A fitted model's guesses.

a-Si-Nb-O-N (cation ratio Si:Nb = 96:4, N/(N+O) = 0.24)
functional: ML-r2SCAN+rVV10
remark: a learned potential made the glass
density (d): 2.59 g cm⁻³

lithium platinum palladium telluride (LiPt2Pd9Te2) (P4/mmm)
functional: ML-r2SCAN
bulk modulus: 146 GPa

Sr2Zn3Ge (Fmmm), Zn and Sr on each other's sites, charge: 0
functional: ML-r2SCAN
site-exchange energy for two neighboring atoms: 2.78 eV

Sr(OH)2 (P21/c)
functional: ML-r2SCAN
hole mass: 5.1 m₀

α-BiTaO4, interstitial Be (Be_i)
functional: an ML model of the study of a defect (r2SCAN, against HSE06's band edges)
remark: further charges may be stable
defect formation energy E_f (E_F at midgap, most favorable chemical potentials): 0.15 eV

monolayer antimonene on Ru(10-10)
functional: ML-r2SCAN+rVV10 with HSE06 band edges
remark: this method failed a lab check
electron Schottky barrier: 0.96 eV

MnPt7N16 (R-3)
functional: ML-r2SCAN
estimated band gap: 0.37 eV

sodium vanadium rhodium fluoride (NaV2RhF8) (Cmmm)
functional: ML-HSE06
estimated band gap: 1.55 eV

cesium thallium tin chloride (CsTl2SnCl6) (P-1)
functional: ML-HSE06
estimated band gap: 2.44 eV

aluminum tungsten manganese nitride (Al4W4Mn3N14) (P-6m2)
functional: ML-r2SCAN
bulk modulus: 258 GPa

amorphous SiO2/HfO2 stack with an oxide layer whose cations are 50% lanthanum and 50% thallium
functional: ML-r2SCAN
remark: a learned potential made the glass; this method failed a lab check; the HfO2 is largely crystalline
threshold voltage shift ΔV_th: -0.916 V

amorphous silicon titanium oxide (Si0.51Ti0.49O2)
functional: ML-r2SCAN
remark: a learned potential made the glass
formation energy: -2.94 eV atom⁻¹